## GeSi3O8 in P3221, interstitial Si, in the growth that favours it most
ML-r2SCAN with HSE06 band edges results
remark: further charges may be stable
formation energy with the Fermi level at midgap: 5.63 eV